# Estimates from a network trained on simulations for materials that may not exist

When agricolaite (K₄UO₂(CO₃)₃) is calculated with ML-DFT (r2SCAN), the optical permittivity ε_opt is 2.54. When Sr3HfO5 (P4/mmm) is calculated with ML-DFT (r2SCAN), the ε_∞ (r2SCAN) is 3.66.